Estimates for ideal, clean interfaces

| Crystal | Method | Remark | Result |
|---|---|---|---|
| film of CaF$_2$ (110) on CaTiO$_3$ (100) | estimated r2SCAN+rVV10 | - | work of interfacial separation 1 J/m2 |
| film of Ca$_2$Pt$_3$O$_8$ (0001) on Cu$_2$CdSiTe$_4$ (103) | estimated r2SCAN+rVV10 | - | work of interfacial separation 0.5 J/m2 |
| film of Nb$_6$C$_5$ (021) on Ba$_2$PCl (0001) | estimated r2SCAN+rVV10 | this method failed a lab check: work of separation | work of interfacial separation 0.8 J/m2 |
| Na (110) deposited on NbO (110) (niobium monoxide structure) | estimated r2SCAN+rVV10 | this method has passed no lab check, and failed one on pairs that react | work of separation (WoS) 1.2 J/m2 |
| film of MgAu (110) on MoSe$_2$ (0001) | estimated r2SCAN+rVV10 | this method failed a lab check: work of separation | work of interfacial separation 0.6 J/m2 |
| Pnma Ru2Si(100) on P63/mmc Ta2AlC(0001) | estimated r2SCAN+rVV10 | - | work of interfacial separation 5.9 J/m2 |
| I-4 ZnGa2Se4(001) on Fm-3m LiF(100) | estimated r2SCAN+rVV10 | - | work of interfacial separation 0.4 J/m2 |
| film of ThNi$_2$ (10-11) on ZrSi (001) | estimated r2SCAN+rVV10 | - | work of interfacial separation 3 J/m2 |
| film of Fe (110) on ZrMo$_2$ (100) | estimated r2SCAN+rVV10 | - | work of interfacial separation 4.2 J/m2 |
| film of CoGa$_3$ (100) on hexagonal YSi$_2$ (10-10) | estimated r2SCAN+rVV10 | - | work of interfacial separation 2.4 J/m2 |
| Fd-3m YRh2(111) on P-3m1 CaMg2Sb2(0001) | estimated r2SCAN+rVV10 | this method failed a lab check: work of separation | work of interfacial separation 2.2 J/m2 |
| film of GaBO$_3$ (10-14) on Si$_2$N$_2$O (010) | estimated r2SCAN+rVV10 | - | work of interfacial separation 1.2 J/m2 |
| C2/m HgCdO2(100) on I41/amd ThSiO4(110) | estimated r2SCAN+rVV10 | - | work of interfacial separation 1 J/m2 |
| CuZn (110) deposited on La-terminated La$_2$SiO$_5$ (010) (X1 oxyorthosilicate structure) | estimated r2SCAN+rVV10 | this method failed a lab check: a work of adhesion's change between two substrates | work of separation (WoS) 0.9 J/m2 |
| C2/m CoGe(001) on P-3m1 PtSe2(0001) | estimated r2SCAN+rVV10 | - | work of interfacial separation 1.4 J/m2 |
| P-3m1 SnS2(0001) on Pnma SrCaGe(001) | estimated r2SCAN+rVV10 | - | work of interfacial separation 1.1 J/m2 |
| film of Ta$_2$N (0001) on K$_3$Sb (0001) | estimated r2SCAN+rVV10 | this method failed a lab check: work of separation | work of interfacial separation 1.1 J/m2 |
| film of LiPb (01-12) on SrO (100) | estimated r2SCAN+rVV10 | this method failed a lab check: work of separation | work of interfacial separation 0.7 J/m2 |
| P-3m1 SiTe2(01-11) on I4/mmm BaO2(001) | estimated r2SCAN+rVV10 | this method failed a lab check: work of separation | work of interfacial separation 0.3 J/m2 |
| Fd-3m LaNi2(111) on Pm-3m FeNi3(110) | estimated r2SCAN+rVV10 | - | work of interfacial separation 3.1 J/m2 |
| Pnma YScO3(100) on R-3 CaSnO3(10-14) | estimated r2SCAN+rVV10 | - | work of interfacial separation 2.3 J/m2 |
| film of ScB$_2$ (11-20) on BaZnOS (010) | estimated r2SCAN+rVV10 | this method failed a lab check: work of separation | work of interfacial separation 0.9 J/m2 |
| film of K$_3$Sb (0001) on KAuO$_2$ (001) | estimated r2SCAN+rVV10 | - | work of interfacial separation 0.6 J/m2 |
| film of NiSi$_2$ (111) on Si$_2$N$_2$O (010) | estimated r2SCAN+rVV10 | this method failed a lab check: work of separation | work of interfacial separation 1.8 J/m2 |
| film of Nb$_2$B$_3$ (010) on AlN (10-10) | estimated r2SCAN+rVV10 | this method failed a lab check: work of separation | work of interfacial separation 2.7 J/m2 |
| Pm-3m SmRh(111) on P-3m1 PdTe2(0001) | estimated r2SCAN+rVV10 | - | work of interfacial separation 2.3 J/m2 |
| film of MoSi$_2$ (101) on LiTl (100) | estimated r2SCAN+rVV10 | - | work of interfacial separation 1.9 J/m2 |
| R3m NiS(11-20) on P6/mmm NbAu2(11-20) | estimated r2SCAN+rVV10 | - | work of interfacial separation 2.2 J/m2 |
| film of Ag (100) on SnWO$_4$ (010) | estimated r2SCAN+rVV10 | this method failed a lab check: work of separation | work of interfacial separation 0.7 J/m2 |
| Rh(001) on Ti-ended Ti3SiC2(0001) (312 MAX structure) | estimated r2SCAN+rVV10 | this method has passed no lab check, and failed one on pairs that react | work of separation (WoS) 6.3 J/m2 |
| film of YbIn (110) on Cu (100) | estimated r2SCAN+rVV10 | - | work of interfacial separation 2.8 J/m2 |
| P3121 GaPO4(0001) on Pnma NdBO3(100) | estimated r2SCAN+rVV10 | - | work of interfacial separation 2 J/m2 |